These notes report only estimates from a machine-learned model of what the named methods would give, not calculations or measurements. Some random noise has been added.

With the surrogate r2SCAN functional, the interface segregation energy (referenced to the dopant inside the semiconductor, negative if the best interface site attracts it) for a single Ti interstitial at the Si(100) face beneath a layer of Pd (fcc) (remark: an idealized interface) works out to about -1.5 eV.
For P on Si's site next to Sc on Si's site in beta-Si3N4 (P63/m), we find the surrogate HSE06 E_bind (positive if bound) for neutral pair from neutral constituents to be 5.0 eV.
According to surrogate r2SCAN, the energy of segregation (dopant at the optimal interface site minus dopant in the semiconductor) for an interface between Mo (bcc) and Ge(111) containing interstitial Al (remark: an idealized interface) equals -3.3 eV.
Within the surrogate HSE06 approximation, the complex binding energy for neutral pair from neutral constituents (isolated defects minus complex) for a sodium–silicon defect pair (Naᵢ–Si_Hf) in monoclinic HfO₂ (P2₁/c) takes the value about 1.9 eV.
If surrogate HSE06 is used for As on Si's site next to interstitial Ti in diamond cubic Si (Fd-3m), the resulting binding energy E_b for neutral defects (> 0 is attractive) is 0.50 eV.
[surrogate HSE06] The binding energy (positive if they attract) (between neutral defects) for a complex of a N atom occupying an O lattice site and an As atom occupying an O lattice site (NO–AsO) in hexagonal La2O3 is about 0.0 eV.
Based on surrogate r2SCAN, the best-site segregation energy for Se on a host lattice site in the interfacial region of Hf<sub>2</sub>Ga/SiGe(100) (remark: an idealized interface) is estimated at -3.1 eV.
Result for the ($\mathrm{Hf_{i}}$ + $\mathrm{Sc_{Hf}}$) complex in HfZrO$_4$ (Pc, long-range-ordered alloy), surrogate HSE06 level, binding energy of the complex for neutral pair from neutral constituents (positive means attraction): 5.33 eV.
Note that the surrogate HSE06 E_bind (neutral pair from neutral constituents, isolated defects minus complex) for the sulfur–fluorine complex (S_O–F_i) in monoclinic hafnium oxide is 0.8 eV.
Property: association energy (neutral pair from neutral constituents, positive = bound); system: tin incorporated on the silicon sublattice paired with vanadium incorporated on the silicon sublattice in zinc blende SiGe (F-43m, ordered alloy); surrogate HSE06 value: 0.7 eV.
